Estimated by a model fitted to DFT

{"compound": "Bi(0001)/MoB₂(01−12) interface", "method": "ML-r²SCAN+rVV10", "remark": "this method has passed no lab check, and failed one on pairs that react", "work of separation W_sep [J/m^2]": 1.44}
{"compound": "HfSi₂(021) deposited on YGe₃(001)", "method": "ML-r²SCAN+rVV10", "work of separation W_sep [J/m^2]": 1.82}
{"compound": "MgO(100) deposited on PbCl₂(100)", "method": "ML-r²SCAN+rVV10", "work of separation W_sep [J/m^2]": 0.25}
{"compound": "bcc W(100) deposited on NbAu₂(10-11)", "method": "ML-r²SCAN+rVV10", "work of separation W_sep [J/m^2]": 4.21}